Machine-learning estimates, not calculations

| Formula | Theory | Remark | Interfacial work of separation [J/m^2] |
|---|---|---|---|
| PdSi(011) (MnP type) with an Ag(001) overlayer | estimated r2SCAN+rVV10 | this method has passed no lab check, and failed one on pairs that react | 2.2 |
| P63/mmc Al5C3N(0001) on I-42d AgAlTe2(103) | estimated r2SCAN+rVV10 | - | 0.5 |
| BaO-ended BaZrO3(001) (cubic perovskite type) with a Nb(110) overlayer | estimated r2SCAN+rVV10 | this method failed a lab check: a work of adhesion's change between two substrates | 1 |
| TiB(101) (Pnma)/Fe(110) (Im-3m) | estimated r2SCAN+rVV10 | - | 4.5 |